Rough figures, taken from calculations and perturbed at random

approximate HSE06 run on β-Ga2O3, H_i-O_i pair (remark: the host may rearrange around H_i–O_i(0)) finished: neutral-state association energy = 1.34 eV
approximate r2SCAN run on Sc2O3, mobile interstitial Zr with charge +2, bixbyite finished: kinetic barrier to long-range diffusion (in all three dimensions) = 1.69 eV
approximate HSE06 run on 2H-AlN, substitutional silicon on the aluminum sublattice beside sulfur on the nitrogen site finished: Fermi-level-dependent binding energy at mid-gap = -0.82 eV
approximate HSE06 run on monoclinic HfO2 [P21/c], single Ba atom replacing Hf immediately neighbouring a single Ba atom replacing Hf (remark: the host may rearrange around Ba_Hf(0)) finished: binding energy (positive if they attract) (Ba_Hf(0) + Ba_Hf(0) → Ba_Hf–Ba_Hf(0)) = 1.9 eV
approximate HSE06 run on silicon, Zn at a site normally held by Si in the first coordination shell of one F atom in an interstitial position finished: association energy for Zn_Si(-1) + F_i(+1) → Zn_Si–F_i(0) = 1.39 eV
approximate HSE06 run on monoclinic ZrO2, Y substituting for Zr with the C-on-O substitution as its nearest neighbour finished: binding energy (positive if they attract) (Fermi level at the conduction band's bottom) = -0.68 eV
approximate HSE06 run on C [Fd-3m], Mg on the C site beside a Be atom occupying a C site finished: E(0/-1) − E_VBM = 2.09 eV
approximate HSE06 run on alpha-Al2O3, single Zr atom replacing Al adjacent to the C-on-Al substitution (remark: C_Al–Zr_Al(-2) has rearranged away from the named sites; the host may rearrange around C_Al–Zr_Al(-2); the host may rearrange around C_Al(-3)) finished: binding energy (positive if they attract) (C_Al(-3) + Zr_Al(+1) → C_Al–Zr_Al(-2)) = 2.83 eV
approximate HSE06 run on B4 ZnO, single S atom replacing O paired with a single Al atom replacing Zn at nearest-neighbour distance finished: binding energy (positive if they attract) (Al_Zn(+1) + S_O(0) → Al_Zn–S_O(+1)) = -0.29 eV
approximate HSE06 run on zinc-blende GaSb, Si_Sb-V_Ga complex (remark: Si_Sb–v_Ga can rearrange into a lower defect) finished: -2/-3 thermodynamic level (from VBM) = 0.63 eV
approximate r2SCAN run on WSe2, Ta(i) with charge 0, bulk 2H, unpaired electrons: 5 (remark: If the spin changes on the way, to 1 unpaired electrons, the barrier in r2SCAN could be as low as 1.43 eV; If the spin changes on the way, to 3 unpaired electrons, the barrier in r2SCAN in the smaller cell could be as low as 1.36 eV) finished: kinetic barrier to long-range diffusion (within the (0 0 1) plane) = 1.56 eV
approximate HSE06 run on HfZrO4 [Pc], Mg on Hf's site next to Mg on Hf's site, an ordered alloy (remark: the host may rearrange around Mg_Hf–Mg_Hf(-2)) finished: pair binding energy at total charge -2 = 1.19 eV
approximate HSE06 run on rutile SnO2, Ge_Sn + V_Sn complex carrying total charge -4 (remark: r2SCAN's barrier changed by -0.31 eV from the smaller supercell to the larger, so it may not be converged in the cell's size) finished: energy barrier for diffusion (excluding formation) (in all three dimensions) = 1.87 eV
approximate HSE06 run on zinc-blende GaAs, 1NN complex of As at a site normally held by Ga with the Se_As substitutional defect finished: complex binding energy, As_Ga(0) + Se_As(+1) → As_Ga–Se_As(+1) = 0.81 eV
approximate r2SCAN run on Y2O3, N_O–V_O pair [-1], bixbyite (remark: At the highest saddle the closed shell isn't the lowest electronic state) finished: migration barrier (in all three dimensions) = 2.22 eV
approximate HSE06 run on c-BAs, nearest-neighbor pair of a vacancy on the B site and a missing As atom (remark: v_As–v_B(-1) can rearrange into a lower defect; v_As–v_B can rearrange into a lower defect) finished: 0/-1 charge-state transition energy above the VBM = 0.63 eV
approximate HSE06 run on zircon-type HfSiO4, Si_Hf-H_i pair (remark: some electrons of Si_Hf–H_i(-3) may be the host's own) finished: stabilization energy of the pair in Si_Hf(-2) + H_i(-1) → Si_Hf–H_i(-3) = -0.04 eV
approximate HSE06 run on 4H-SiC [P63mc], first-neighbour pair formed by a single F interstitial and interstitial C finished: transition level below conduction band (-2/-3) = -0.12 eV
approximate HSE06 run on molybdenite (MoS2) [P63/mmc], Cl on S's site next to Re on Mo's site (remark: the donor level of Re_Mo is probably too deep) finished: binding energy (positive if they attract) (Cl_S(0) + Re_Mo(0) → Cl_S–Re_Mo(0)) = 0.69 eV
approximate HSE06 run on bixbyite In2O3, nearest-neighbour pair of N on the O sublattice and F on the O sublattice finished: reaction energy gain for F_O(+1) + N_O(0) → F_O–N_O(+1) = 0.01 eV
approximate r2SCAN run on TiO2 [I41/amd], Pt_int carrying total charge +2, anatase finished: migration energy (in all three dimensions) = 1.14 eV
approximate HSE06 run on wurtzite GaN, single Sn atom replacing Ga paired with one Mn atom in place of a host Ga atom at nearest-neighbour distance finished: binding energy associated with Mn_Ga(+1) + Sn_Ga(+1) → Mn_Ga–Sn_Ga(+2) = -0.3 eV
approximate HSE06 run on zinc-blende ZnSe, one Al atom in place of a host Zn atom adjacent to substitutional Cl on the Se site (remark: the host may rearrange around Al_Zn–Cl_Se(0)) finished: location of ε(+2/0) above the valence band edge = 2.06 eV
approximate HSE06 run on β-Si3N4 [P63/m], substitutional Si on the N site immediately neighbouring an empty N lattice site (remark: Si_N–v_N(-4) may not be converged; at or just beyond a band edge in HSE06) finished: thermodynamic -3/-4 level above the valence band = 5.92 eV